formula	method	remark	conduction band offset (barrier for electrons) [eV]
InGaP₂/Al₀.₉Nd₀.₁O₀.₉₁N₀.₃₉ interface	ML-r²SCAN with hybrid band edges	a learned potential made the glass; this method failed a lab check; 4f levels left out	1.84